Learned estimates of DFT results for materials that may not exist.

| Compound | Theory | Remark | Energy of formation ΔEf [eV per atom] |
|---|---|---|---|
| amorphous Ni87B9Te4 | ML-r2SCAN meta-GGA | a learned potential made the glass | 0.1 |
| amorphous titanium zirconium aluminum lutetium oxide (Ti₀.₄₁Zr₀.₂₄Al₀.₂Lu₀.₁₅O₁.₈₂₅) | ML-r2SCAN+rVV10 | a learned potential made the glass | -3.5 |
| amorphous Si₂₅.₈Mg₆B₄Ca₄.₄O₄₃N₁₆.₇ | ML-r2SCAN+rVV10 | a learned potential made the glass | -2.4 |
| amorphous Sb8Nb5Te70Si17 | ML-r2SCAN+rVV10 | a learned potential made the glass | 0.0 |
| amorphous La-Si-Te-O (cation ratio La:Si:Te = 87:9:4) | ML-r2SCAN+rVV10 | a learned potential made the glass | -3.6 |
| amorphous tantalum zirconium titanium niobium oxide (Ta₀.₆₂Zr₀.₁₅Ti₀.₁₃Nb₀.₁O₂.₃₆) | ML-r2SCAN+rVV10 | a learned potential made the glass | -3.1 |
| amorphous Nb79Ga12Ti9 oxide | ML-r2SCAN+rVV10 | a learned potential made the glass | -2.8 |
| amorphous Ge21Ag42Te37 | ML-r2SCAN+rVV10 | a learned potential made the glass | 0.1 |
| amorphous Te-Sb-Ge (20 at.% Sb and 13 at.% Ge, balance Te) | ML-r2SCAN+rVV10 | a learned potential made the glass | 0.0 |
| amorphous Ge38Si11Se51 | ML-r2SCAN+rVV10 | a learned potential made the glass | -0.2 |
| amorphous Si₃₀.₇Sc₄.₆Mg₄.₂Te₂.₁O₂₂.₂N₃₆.₃ | ML-r2SCAN+rVV10 | a learned potential made the glass | -1.8 |
| amorphous Cr58Co23H19 at 2.178 g/cm³ | ML-r2SCAN+rVV10 | a learned potential made the glass | 0.4 |
| amorphous S-Te-Se-Ge (36 at.% Te, 7 at.% Se and 5 at.% Ge, balance S) | ML-r2SCAN+rVV10 | a learned potential made the glass | 0.1 |
| amorphous Se-Ag (12 at.% Ag, balance Se) | ML-r2SCAN+rVV10 | a learned potential made the glass | 0.1 |
| amorphous tellurium yttrium titanium oxide (Te₀.₅Y₀.₄Ti₀.₁O₁.₈) | ML-r2SCAN+rVV10 | a learned potential made the glass | -2.4 |
| amorphous aluminum phosphorus lead oxide (Al₀.₆₁P₀.₃₃Pb₀.₀₆O₁.₈) | ML-r2SCAN+rVV10 | a learned potential made the glass | -2.9 |
| amorphous Al₁₆.₆Si₁₃.₉B₈.₁O₅₄N₇.₄ | ML-r2SCAN+rVV10 | a learned potential made the glass | -2.7 |
| amorphous (Si₀.₇₂Zr₀.₂₈)O₂ | ML-r2SCAN+rVV10 | a learned potential made the glass | -3.1 |
| amorphous Te-Si-Ga (23 at.% Si and 7 at.% Ga, balance Te) | ML-r2SCAN+rVV10 | a learned potential made the glass | 0.0 |
| amorphous Nb78Bi22 oxide | ML-r2SCAN+rVV10 | a learned potential made the glass | -2.6 |
| amorphous Fe76Sc16Sr8 oxide | ML-r2SCAN+rVV10 | a learned potential made the glass | -2.5 |
| amorphous hafnium silicon tantalum oxide (Hf₀.₆₉Si₀.₁₆Ta₀.₁₅O₂.₀₇₅) | ML-r2SCAN+rVV10 | a learned potential made the glass | -3.5 |
| Fe-Ca-Ta glass (41 at.% Ca and 8 at.% Ta, balance Fe) | ML-r2SCAN meta-GGA | a learned potential made the glass | 0.2 |
| amorphous Sb-In-S-Se (31 at.% In, 25 at.% S and 4 at.% Se, balance Sb) | ML-r2SCAN+rVV10 | a learned potential made the glass | -0.2 |